1. CdMnHfS$_4$ (space group I$\bar{4}$m2): ML-r²SCAN average electron effective mass 0.4 mₑ